Estimates from a network trained on simulations.

ML-r2SCAN run on Ti-W-Pd compound Ti5WPd4 [P4/mmm] finished: DOS at the Fermi level = 0.9 per eV per atom
ML-r2SCAN run on Ti2Nb4Fe2Sn3C [C2/c] finished: DOS at the Fermi level = 0.44 per eV per atom